Predictions of a model fitted to DFT for known or invented materials (not calculations)

According to ML-r²SCAN with HSE06 band edges, InAlAs2 (001) contacted by Ni2B (remark: this method failed a lab check) has an n-type SBH of 0.66 eV.
At the ML-r²SCAN with HSE06 band edges level, YAu on AlN(000-1) (remark: this method failed a lab check) shows an n-type SBH of 2.08 eV.
At the ML-r²SCAN with HSE06 band edges level, AlGaSb2 (001) contacted by LaSn3 (remark: this method failed a lab check) shows an n-type SBH of 0.22 eV.
According to ML-r²SCAN with HSE06 band edges, NbO on ZnO(0001) (remark: this method failed a lab check) has an n-type SBH of -0.54 eV.
At the ML-r²SCAN with HSE06 band edges level, GaAs (110) contacted by YCu2 (remark: this method failed a lab check) shows an n-type SBH of 0.48 eV.
According to ML-r²SCAN with HSE06 band edges, Si (111) contacted by NbO, with Hf segregation (remark: this method failed a lab check) has an n-type SBH of 0.29 eV.
At the ML-r²SCAN with HSE06 band edges level, InP (110) contacted by Y5Sn3 (remark: this method failed a lab check) shows an n-type SBH of 0.20 eV.
At the ML-r²SCAN with HSE06 band edges level, AlGaSb2 (001) contacted by Pt7Cu (remark: this method failed a lab check) shows an n-type SBH of 0.55 eV.
At the ML-r²SCAN with HSE06 band edges level, InGaAs2 (110) contacted by NiAs (remark: this method failed a lab check) shows an n-type SBH of -0.02 eV.
At the ML-r²SCAN with HSE06 band edges level, SiGe (110) contacted by Er5Ga3 (remark: this method failed a lab check; 4f levels left out) shows an n-type SBH of 0.54 eV.
At the ML-r²SCAN with HSE06 band edges level, AlN (000-1) contacted by HfRh3 (remark: this method failed a lab check) shows an n-type SBH of 2.54 eV.
At the ML-r²SCAN with HSE06 band edges level, β-Ga2O3 (-201) contacted by CrB (remark: this method failed a lab check) shows an n-type SBH of -0.05 eV.